| compound | space group | case | theory | remark | result |
|---|---|---|---|---|---|
| ScCaPO | R3̄m | silver substituting for oxygen, in the growth limit that most favours this defect | ML-r2SCAN with HSE06 band edges | further charges may be stable | formation energy with the Fermi level at midgap 2.3 eV |
| KNiAuF₆ | P312 | - | ML-r2SCAN+U | without LO-TO splitting | top zone-centre optical mode 498 1/cm |